Estimated by a model fitted to DFT

4H-SiC (P63mc), F on C's site next to Sr on Si's site by ML-predicted HSE06 (remark: shallow levels aren't counted) => (2+/1+) defect level above the top of the valence band 0.49 eV